In place of calculations or measurements, all entries below give a machine-learned model's estimate of what the named method would yield. Some random noise has been added.

For Co on Cu's site next to interstitial O in Cu2O (Pn-3m), the binding energy (positive if they attract) (between neutral defects) at the surrogate HSE06 level of theory is 2.0 eV.
When a vacancy of O next to interstitial Fe in anatase TiO2 (I41/amd) is treated with surrogate HSE06, the E_bind for neutral defects (energy cost of separating the pair) is 0.21 eV.
In surrogate HSE06, the pair binding energy (energy of the isolated neutral defects minus that of the neutral pair) associated with an extra Al atom on the monolayer in the first coordination shell of Ca on the W sublattice in monolayer WSe₂ is 2.16 eV.
The entry for the Se_O-Co_i associate in wurtzite ZnO records the surrogate HSE06 E_bind (energy released on pairing) for neutral pair from neutral constituents as 0.55 eV.
